Output of a DFT surrogate for known or invented materials (not first-principles results)

Formula & Symmetry & Method & Surface energy [J/m2] \\
\hline
TaRu$_{3}$P$_{2}$(100) surface & Pmc2$_{1}$ & ML-DFT-r2SCAN & 2.17 \\